Machine-learning estimates, not calculations

Fm-3m Co2MnGa(100) on Pm-3m YB6(110) / estimated r²SCAN+rVV10 / work of separation: 4.15 J/m²
hexagonal Co(10-11) on top of cubic Ni3Si(110) / estimated r²SCAN+rVV10 / work of separation: 4.43 J/m²
orthorhombic NiB(010) on top of cubic BaSe(100) / estimated r²SCAN+rVV10 (remark: this method failed a lab check: work of separation) / work of separation: 0.81 J/m²
cubic CdS(100) on top of cubic PbSe(100) / estimated r²SCAN+rVV10 / work of separation: 0.65 J/m²